Estimates, from a fitted model

# ML-estimated C_11 [GPa]; ML-estimated polycrystalline Young's modulus [GPa]; ML-estimated atomic volume [Å³]
CoI2.3Br0.7 (P63/m): 25.8 18 34
Cd<sub>3</sub>Fe<sub>2</sub>O<sub>12</sub>Si<sub>3</sub>: 262 180 11.0
H<sub>0.86</sub>SbF<sub>4.14</sub>: 27.7 23 14.3
K2Cd3Cl8: 33.0 22 27
Cr<sub>3</sub>Na<sub>2</sub>: 63 41 21
KI<sub>0.92</sub>Cl<sub>0.08</sub>: 27.5 15 43
GdSi2Ni2N: 262 200 13.6
Ni<sub>0.23</sub>Ta<sub>0.77</sub>: 380 270 16.4
Pm<sub>2</sub>S<sub>3</sub>: 127 100 23
O<sub>15</sub>S<sub>4</sub>Zr<sub>3</sub>: 136 74 14.6
NiO<sub>3</sub>Si: 269 200 10.1
CoCrOs: 415 370 12.3
MnAu2O4: 190 110 12.6
As<sub>0.2128</sub>Mn<sub>2.4472</sub>Cu<sub>5</sub>C<sub>2</sub> (P4/mbm): 196 150 11.5
Al<sub>0.8</sub>Ir<sub>0.05</sub>Pt<sub>6.27</sub>W<sub>0.88</sub>: 358 250 14.8
Ti<sub>3</sub>Yb: 118 90 20
ZnI<sub>1.92</sub>Cl<sub>0.08</sub>: 24.3 20 37
Gd<sub>0.9</sub>Y<sub>0.1</sub>: 66 55 33
KLiMoO<sub>4</sub>: 54 35 16.5
Er0.99Gd0.01: 82 70 31
Br2INa: 13.7 10 35
Co<sub>0.9</sub>Fe<sub>0.1</sub>: 251 210 11.3
C<sub>2</sub>Eu<sub>2</sub>SiTi<sub>2</sub>: 193 140 17.5
F<sub>11</sub>Na<sub>3</sub>Ni<sub>2</sub>Rb<sub>4</sub>: 86 61 15.2